In place of calculations or measurements, all entries below give a machine-learned model's estimate of what the named method would yield. Some random noise has been added.

For the E_b (neutral defects, > 0 is attractive) of Cu on Ca's site next to Sr on Ca's site in CaF2 (Fm-3m), ML-predicted HSE06 yields about 1.3 eV.
We report the ML-predicted HSE06 binding energy (energy cost of separating the pair) for neutral pair from neutral constituents for Ca on B's site next to Li on B's site in BN (F-43m) as 0.5 eV.
Next is a defect pair in MoSe$_2$ monolayer with an adsorbed vanadium atom next to fluorine substituting for Se, where ML-predicted HSE06 puts the defect binding energy (pair and separate parts all uncharged, positive means bound) at 2.6 eV.
The ML-predicted HSE06 data give the neutral-pair binding energy for a single nickel atom replacing Mo adjacent to substitutional nickel on the Mo site in MoS$_2$ monolayer as 1.2 eV.
Evaluating the binding energy (positive if they attract) (between neutral defects) for the (Ta_i + Si_Ga) complex in CuAu-I ordered InGaAs2 (ordered alloy) with ML-predicted HSE06 gives 0.0 eV.
With the ML-predicted HSE06 functional, the binding energy (positive = bound) for neutral pair from neutral constituents for P on As's site next to interstitial Cu in cubic BAs (F-43m) works out to about 0.6 eV.
With exchange and correlation described by ML-predicted HSE06, the E_bind (positive means attraction) for neutral defects for Ag on Hf's site next to Co on Hf's site in monoclinic HfO2 (P21/c) is about 0.4 eV.
Question: For a zirconium interstitial complexed with an yttrium-for-gallium substitution in beta-gallium oxide, what is the complex binding energy for neutral pair from neutral constituents (> 0 is attractive) in ML-predicted HSE06? Answer: 0.4 eV.
Property: binding energy (positive if they attract) (between neutral defects); system: a bismuth–magnesium defect pair (Bi<sub>O</sub>–Mg<sub>Sc</sub>) in cubic scandia; ML-predicted HSE06 value: 1.9 eV.
